A fitted model's guesses for possibly hypothetical materials (not calculations)

compound; space group; theory; log moment slope with log volume
FeAlNbO6; P42nm; ML-r2SCAN+U; 0.53
AlCr₃Te₈Zn₂; R3̄m; ML-DFT-r2SCAN; 0.46
Ga₂LaNi₉; P4/mmm; ML-DFT-r2SCAN; 1.41
CrMoO4F; P4/nmm; ML-r2SCAN+U; 0.12
Cr₇Fe₄MnN₂; Fd3̄m; ML-DFT-r2SCAN; 1.68
Fe₂MgTi; P4/mmm; ML-DFT-r2SCAN; 1.15
O₂VZn; Fm3̄m; ML-DFT-r2SCAN; 0.31
LaMn₆Ta₆; Imm2; ML-DFT-r2SCAN; 1.47
CoCrRh₂; P4/mmm; ML-DFT-r2SCAN; 1.43
As₂FeLaRh; P4/nmm; ML-DFT-r2SCAN; 0.93
AgC₈RuSb₂; P4mm; ML-DFT-r2SCAN; 1.30
Co₂MnTi; Fm3̄m; ML-DFT-r2SCAN; 0.85
potassium hexafluoromanganate (K₂MnF₆); P6₃/m; ML-r2SCAN+U; 0.05
CoGeSc₂Si; C2/m; ML-DFT-r2SCAN; 3.60
Ga₃S₆Ti₆V; C2/m; ML-DFT-r2SCAN; 2.47
AgGdSn; P63mc; ML-DFT-r2SCAN; 0.01